Estimates for ideal, clean interfaces

{"compound": "trigonal SiTe2(01-11)/trigonal HfS2(0001) interface", "method": "ML-predicted r²SCAN+rVV10", "remark": "this method failed a lab check: work of separation", "work of separation [J/m²]": 0.2}